A fitted model's guesses for materials that may not exist.

an ML model of the study of a defect (r2SCAN, against HSE06's band edges, with one trapped carrier's self-interaction removed) run on Ge3Si9N16 [P-6], Ir on Si's site (remark: further charges may be stable) finished: defect formation energy for a midgap Fermi level, minimized over the allowed atomic chemical potentials = 4.54 eV
ML-r2SCAN+U run on CaAs(GaO3)2 [P-1], calculated at 300 K finished: κ_lat without phonon-isotope scattering = 4.3 W/(m K)
an ML model of a dielectric-dependent hybrid with spin–orbit coupling run on Ag0.5Na0.5NbO3–La0.5Bi0.5In0.5Y0.5O3 heterointerface on a (001) BiLuO3 substrate (remark: this method failed a lab check) finished: valence band discontinuity ΔE_v (positive if higher in Na0.5Ag0.5NbO3) = 0.03 eV
ML-DFT-HSE06 run on TeO3 [Im-3] finished: electronic dielectric constant = 4.26
ML-r2SCAN+rVV10 run on CuPd(110)–Sr-terminated strontium stannate (010) (orthorhombic perovskite type) interface (remark: this method failed a lab check) finished: work of separation W_sep = 0.99 J m⁻²
ML-DFT-r2SCAN run on amorphous SiO2/HfO2 gate stack with 75% Ge–25% Dy oxide dipole layer (remark: a learned potential made the glass; this method failed a lab check; the HfO2 is largely crystalline) finished: ΔV_T = -0.130 V
ML-HSE06 with spin–orbit coupling run on GaSb0.875As0.125–In0.375Al0.625As0.375Sb0.625 heterointerface on a (001) GaSb substrate (remark: this method failed a lab check) finished: valence band discontinuity ΔE_v (positive if higher in GaAs0.125Sb0.875) = 0.41 eV
ML-DFT-r2SCAN run on Hf2ZrInB [P4/mmm] finished: shear modulus of elasticity = 92 GPa
ML-DFT-r2SCAN run on Fe3Al [Pm-3n], paired Al-on-Fe and Fe-on-Al antisites, charge: 0 finished: total energy change on exchanging the positions of two nearby atoms = 0.46 eV
ML-DFT-r2SCAN run on LaTl6Si2Sn9Au6 [C2] finished: shear modulus of elasticity = 16.3 GPa
ML-r2SCAN with hybrid band edges run on amorphous Y0.6Nb0.4O1.9 on InP (remark: a learned potential made the glass; this method failed a lab check) finished: conduction-edge offset (Y0.6Nb0.4O1.9 relative to InP) = 1.90 eV
ML-r2SCAN+U run on V12O29 [C2/m] finished: predicted energy gap = 0.00 eV
ML-DFT-HSE06 run on C16H13FSe2O6 [P2_1] finished: predicted energy gap = 3.76 eV
ML-DD-RSH-CAM run on Lu2Se3 [Fddd], N on Se's site (remark: further charges may be stable) finished: acceptor ionization energy (0/-1) = 0.32 eV
ML-r2SCAN+rVV10 run on MgSc2GeP4 [I-4], temperature: 300 finished: isotropic average of the lattice thermal conductivity tensor at 300 K without isotopic disorder (phonon Boltzmann equation, r2SCAN meta-GGA) = 10.6 W/(m K)
ML-DFT-r2SCAN run on Cs5Co9CdAs10 [I-4] finished: predicted energy gap = 0.00 eV
ML-DFT-r2SCAN run on AgCdPS4 [Pna21] finished: electronic dielectric constant = 5.61
ML-DFT-r2SCAN run on Y6ZnP2 [P-62m] finished: plasma energy ħω_p = 1.88 eV
ML-r2SCAN+rVV10 run on 1L MoSSe (Se side down)/tantalum carbide (100) interface finished: ideal work of separation (unrelaxed) = 0.64 J m⁻²
ML-DFT-r2SCAN run on LaRuHf11 [C2/m] finished: predicted energy gap = 0.00 eV
ML-DFT-HSE06 run on Co4Ge3Sb6Se3 [R-3] finished: predicted energy gap = 0.86 eV
ML-DFT-r2SCAN run on MoGe3 [F-43m], (331) surface finished: surface energy = 1.05 J m⁻²
ML-DFT-HSE06 run on SrTi2O5(11-20) surface [P6], from the bulk band edges finished: ionization potential = 7.31 eV
ML-DFT-r2SCAN run on Hf3N [R-3m] finished: predicted energy gap = 0.00 eV
ML-DFT-r2SCAN run on Pr6U3Pd14Rh2S31 [Cc] finished: electron band mass = 4.5 m0
ML-DFT-r2SCAN run on CaRh2GeSi [I4mm] finished: predicted energy gap = 0.00 eV
ML-DFT-r2SCAN run on LaHfFeRu [P63mc] finished: plasma energy ħω_p = 2.81 eV
ML-DFT-r2SCAN run on Br solute in Ag at 600 K finished: ΔG_seg at grain boundaries = -0.53 eV
ML-DFT-r2SCAN run on Ge23WN32 [R-3m], V_N⁰, N-rich regime finished: formation enthalpy = 1.26 eV
ML-DFT-HSE06 run on Ag3CuS2 [P1], Ag_S (remark: further charges may be stable) finished: acceptor ionization energy (0/-1) = 1.13 eV
ML-r2SCAN with HSE06's shift run on amorphous Al85B15 oxynitride with 27% N (remark: a learned potential made the glass; this method failed a lab check) finished: predicted E_Tauc = 4.99 eV
an ML model of the study of adsorption in HSE06+D4 (starting from r2SCAN's structures) run on AlInS3(11-20) surface [P31m] finished: adsorption energy ΔE_H calculated with HSE06+D4 = 0.27 eV